Properties predicted by machine learning for materials that may not exist

Q: What does ML-r2SCAN+U give for Cu3MgF8 in P1 (remark: without LO-TO splitting)?
A: The top optical phonon is 583 cm⁻¹.

Task: estimate the ML-DFT (r2SCAN) result for CeNp₇Cd₈Ni₈Te₂₄ in No. 2 (remark: without LO-TO splitting).
Answer: top optical phonon 201 cm⁻¹

Q: What does ML-r2SCAN+U give for Cr₂SiSnO₉ in No. 39 (remark: without LO-TO splitting)?
A: The top optical phonon is 1106 cm⁻¹.

Task: estimate the ML-DFT (r2SCAN) result for CaTiIrO₆ in No. 149 (remark: without LO-TO splitting).
Answer: top optical phonon 720 cm⁻¹

Q: What does ML-r2SCAN+rVV10 give for AgNb₂F₁₂ in No. 2 (remark: without LO-TO splitting)?
A: The top optical phonon is 729 cm⁻¹.

Task: estimate the ML-DFT (r2SCAN) result for V₄GaGeC₂ in No. 162 (remark: without LO-TO splitting).
Answer: top optical phonon 671 cm⁻¹

Task: estimate the ML-DFT (r2SCAN) result for CdSiO3 in R-3 (remark: without LO-TO splitting).
Answer: top optical phonon 788 cm⁻¹

Q: What does ML-DFT (r2SCAN) give for K₄V₂CoCuP₂O₁₄ in No. 2 (remark: without LO-TO splitting)?
A: The top optical phonon is 1115 cm⁻¹.